| compound | theory | remark | estimated Tauc gap [eV] |
|---|---|---|---|
| melt-quenched amorphous Hf$_{0.13}$As$_{0.4}$Te$_{0.18}$Se$_{0.29}$ | ML-r2SCAN with HSE06's shift | a learned potential made the glass; this method failed a lab check | 1.2 |
| amorphous Si52Hf48 oxynitride with 26% N | ML-r2SCAN with HSE06's shift | a learned potential made the glass; this method failed a lab check | 4.4 |
| melt-quenched amorphous As$_{0.22}$Te$_{0.4}$Se$_{0.38}$ | ML-r2SCAN with HSE06's shift | a learned potential made the glass; this method failed a lab check | 0.9 |
| amorphous Hf52Ti28Si10Al10 oxide | ML-r2SCAN with HSE06's shift | a learned potential made the glass; this method failed a lab check | 4.3 |
| amorphous Ga54Ca31Zr15 oxide | ML-r2SCAN with HSE06's shift | a learned potential made the glass; this method failed a lab check | 4.4 |
| melt-quenched amorphous Ge$_{0.69}$Si$_{0.25}$La$_{0.06}$O$_{1.97}$ | ML-r2SCAN with HSE06's shift | a learned potential made the glass; this method failed a lab check | 5.1 |
| melt-quenched amorphous Al$_{0.71}$Y$_{0.17}$Si$_{0.12}$O$_{1.56}$ | ML-r2SCAN with HSE06's shift | a learned potential made the glass; this method failed a lab check | 6.0 |
| a-In$_{0.37}$Sn$_{0.32}$Si$_{0.31}$ | ML-r2SCAN with HSE06's shift | a learned potential made the glass; this method failed a lab check | 0.4 |
| melt-quenched amorphous Ag$_{0.25}$Ge$_{0.11}$Te$_{0.45}$S$_{0.19}$ | ML-r2SCAN with HSE06's shift | a learned potential made the glass; this method failed a lab check | 0.5 |
| melt-quenched amorphous Hf$_{0.47}$Ti$_{0.44}$Zr$_{0.09}$O$_{2}$ | ML-r2SCAN with HSE06's shift | a learned potential made the glass; this method failed a lab check | 4.2 |
| melt-quenched amorphous SiAlO$_{x}$N$_{y}$ (Si:Al = 66:34, O:N = 66:34) | ML-r2SCAN with HSE06's shift | a learned potential made the glass; this method failed a lab check | 5.5 |
| melt-quenched amorphous Si$_{0.08}$Sb$_{0.31}$Te$_{0.28}$Se$_{0.33}$ | ML-r2SCAN with HSE06's shift | a learned potential made the glass; this method failed a lab check | 1.1 |
| melt-quenched amorphous Bi$_{0.67}$Ta$_{0.19}$Hf$_{0.14}$O$_{1.76}$ | ML-r2SCAN with HSE06's shift | a learned potential made the glass; this method failed a lab check | 3.5 |
| amorphous Al65Te20Nb15 oxide | ML-r2SCAN with HSE06's shift | a learned potential made the glass; this method failed a lab check | 4.2 |
| melt-quenched amorphous SiBaYO$_{x}$N$_{y}$ (Si:Ba:Y = 70:20:10, O:N = 50:50) | ML-r2SCAN with HSE06's shift | a learned potential made the glass; this method failed a lab check | 4.5 |
| amorphous Mo58Al25Hf17 oxide | ML-r2SCAN with HSE06's shift | a learned potential made the glass; this method failed a lab check | 4.1 |
| melt-quenched amorphous Ge$_{0.18}$Si$_{0.29}$Sb$_{0.21}$Te$_{0.32}$ | ML-r2SCAN with HSE06's shift | a learned potential made the glass; this method failed a lab check | 0.5 |
| melt-quenched amorphous Ga$_{0.12}$Sn$_{0.06}$Te$_{0.5}$S$_{0.32}$ | ML-r2SCAN with HSE06's shift | a learned potential made the glass; this method failed a lab check | 0.6 |
| amorphous Ca76La20Si4 oxynitride with 35% N | ML-r2SCAN with HSE06's shift | a learned potential made the glass; this method failed a lab check | 2.7 |
| amorphous Sb20Ge15As20Te45 | ML-r2SCAN with HSE06's shift | a learned potential made the glass; this method failed a lab check | 0.6 |
| melt-quenched amorphous Sb$_{0.62}$Te$_{0.38}$ | ML-r2SCAN with HSE06's shift | a learned potential made the glass; this method failed a lab check | 0.3 |
| melt-quenched amorphous Hf$_{0.46}$Ti$_{0.29}$Y$_{0.25}$O$_{1.875}$ | ML-r2SCAN with HSE06's shift | a learned potential made the glass; this method failed a lab check | 4.4 |
| melt-quenched amorphous Ge$_{0.28}$Te$_{0.33}$Se$_{0.39}$ | ML-r2SCAN with HSE06's shift | a learned potential made the glass; this method failed a lab check | 1.0 |
| amorphous Ta46Hf42Si12 oxide | ML-r2SCAN with HSE06's shift | a learned potential made the glass; this method failed a lab check | 4.9 |